Pd₂Pt₃Ti (Pmmm) by ML-r²SCAN -> predicted bandgap 0.00 eV
W₂Pt₃Pd₆Fe₄ (Amm2) by ML-r²SCAN -> predicted bandgap 0.00 eV
Ga₂W₄C₃ (P6₃/mmc) by ML-r²SCAN -> predicted bandgap 0.00 eV
Bi₃Cu₄Al₉O₂₀ (P2₁/m) by ML-r²SCAN+U -> predicted bandgap 1.77 eV